These calculated values have been blurred a little, so none is exact.

If you need the electron barrier from the lower sheet into the upper for 1L-MoSeS/1L-PtSTe, approximate r²SCAN+rVV10 with HSE06 band edges gives -0.04 eV.
Our approximate HSE estimate of the binding energy (positive if they attract) (between neutral defects) for a Mg–Si defect pair (Mg$_{Hf}$–Si$_{Hf}$) in monoclinic HfO$_{2}$ (P2$_{1}$/c, no. 14) (remark: the host may rearrange around Mg_Hf–Si_Hf(0)) is about 0.86 eV.
With exchange and correlation described by approximate HSE, the binding energy (positive if they attract) (Fermi level at mid-gap) for Zn on In's site next to a vacancy of In in zinc-blende InP (F-43m) (remark: Zn_In–v_In(0) can rearrange into a lower defect; the host may rearrange around Zn_In–v_In(0); Zn_In–v_In can rearrange into a lower defect; v_In can rearrange into a lower defect) is 1.6 eV.
In approximate r²SCAN, the energy relative to the main interface site (in place of N, in the sixth atomic layer of GaN) associated with the P-on-N substitutional defect at the interface of AlN on (0001)-oriented GaN (incorporated dose: 2.85x10^14 at/cm2) is 0.0 eV.
The entry for the Al$_{0.8125}$In$_{0.1875}$Sb/AlSb interface, coherently strained to (001)-oriented In$_{0.3125}$Al$_{0.6875}$Sb records the approximate HSE06 with spin–orbit coupling hole barrier from the first layer into the second as about 0.3 eV.
Approximate HSE puts the binding energy (positive if they attract) (between neutral defects) for a La–Zr defect pair (La$_{Hf}$–Zr$_{Hf}$) in orthorhombic HfO$_{2}$ (Pca2$_{1}$, no. 29) at 0.00 eV.
If you need the binding energy (positive if they attract) (Fermi level at mid-gap) for a Sc–Ti defect pair (Sc$_{Hf}$–Ti$_{Hf}$) in orthorhombic HfO$_{2}$ (Pca2$_{1}$, no. 29), approximate HSE gives -0.3 eV.
Going by approximate HSE, the transition level below conduction band (0/-1) for a Ga–Mg defect pair (Ga$_{Si}$–Mg$_{Si}$) in alpha-quartz O$_{2}$Si should be about 5.76 eV.
The predicted segregation energy at the deepest site for Cr in the Mo matrix (T = 550 K), using approximate r²SCAN, is -0.68 eV.
